Q: What does ML-DFT (r2SCAN) give for OsCrKS6 [P312]?
A: The electron band mass is 3.7 m0.

Q: What does an ML model of a dielectric-dependent hybrid+SOC give for β-Al0.5In0.25Ga1.25O3/β-Al0.75In0.25GaO3 on β-Al1.5Ga0.5O3(−201) (remark: this method failed a lab check)?
A: The valence band offset (first layer relative to the second layer) is 0.11 eV.